compound & functional & remark & result \\
\hline
PbHfO3/SrHf0.25Sn0.75O3 on PbZr0.75Sn0.25O3(001) & an ML model of a dielectric-dependent hybrid + spin-orbit coupling & this method failed a lab check & barrier height for holes going from PbHfO$_3$ to SrHf$_{0.25}$Sn$_{0.75}$O$_3$ 1.33 eV \\
β-(Al$_{0.75}$In$_{0.25}$)$_2$O$_3$–β-(Al$_{0.625}$Ga$_{0.375}$)$_2$O$_3$ heterointerface, pseudomorphic on β-Ga$_2$O$_3$($\bar{2}$01) & an ML model of a dielectric-dependent hybrid + spin-orbit coupling & this method failed a lab check & barrier height for holes going from β-Al$_{1.5}$In$_{0.5}$O$_3$ to β-Al$_{1.25}$Ga$_{0.75}$O$_3$ 0.23 eV \\